# Neural-network predictions for known or invented materials

compound	space group	system	theory	DFT (RPBE) adsorption energy for S* [eV]
AgBiSe2	R-3m	(01-12) surface	ML-RPBE	0.74